Surrogate-model predictions

Within ML-HSE06, As on O's site next to Ge on In's site in bixbyite In2O3 (Ia-3) is found to have a pair binding energy (As_O(+5) + Ge_In(+1) → As_O–Ge_In(+6)) of -0.91 eV.
Pt substituting for C next to W on the C site in 4H-SiC was studied in estimated HSE06, where its binding energy in the neutral charge state equals 1.44 eV.
The Fe-on-Ga substitution and Na substituting for Ga side by side in β-Ga2O3 (C2/m) was studied in ML-HSE06, where its binding energy associated with Fe_Ga(0) + Na_Ga(-1) → Fe_Ga–Na_Ga(-1) equals 0.48 eV.
Within estimated HSE06, an extra, interstitial oxygen atom next to an oxygen atom at an interstitial site in silicon is found to have a binding energy associated with O_i(0) + O_i(0) → O_i–O_i(0) of 0.64 eV.
Within ML-predicted HSE06, P on O's site next to Zn on Sn's site in litharge-type SnO is found to have a binding energy associated with P_O(-1) + Zn_Sn(0) + 2 h⁺ → P_O–Zn_Sn(+1) of 0.9 eV.
Interstitial Co next to interstitial Li in monoclinic HfO2 was studied in surrogate HSE06 (remark: shallow levels aren't counted), where its distance of the +1/0 level below the conduction band equals 0.98 eV.
Within surrogate HSE06, interstitial S carrying total charge -2 in GaN (P63mc) (wurtzite) is found to have a rate-limiting migration barrier of 1.52 eV.
Diffusing Mo interstitials carrying total charge +6 in rhombohedral LaAlO3 was studied in ML-predicted HSE06, where its rate-limiting migration barrier equals 3.29 eV.
Within ML-estimated HSE06, Nb on In's site next to Sc on In's site in crystalline InGaZnO4, with Ga and Zn ordered in rows is found to have an equilibrium binding energy at the valence band's top of 0.14 eV.
Within ML-predicted r2SCAN, the +3 state of the interstitial Lu atom in BN (F-43m) (zinc-blende) is found to have an energy barrier for diffusion (excluding formation) of 2.59 eV.
Within surrogate HSE06, Y on the Zr sublattice immediately neighbouring a vacancy on the Zr sublattice in Hf0.5Zr0.5O2 in hafnia's polar orthorhombic form, with Hf and Zr in alternate (001) planes is found to have a binding energy when E_F lies at the host's own trapped hole's level of 0.79 eV.
The Si-on-B substitution with a single Cl atom replacing As as its nearest neighbour in zinc-blende BAs was studied in ML-estimated HSE06 (remark: shallow levels aren't counted), where its +1/0 charge-state transition energy above the VBM equals 1.61 eV.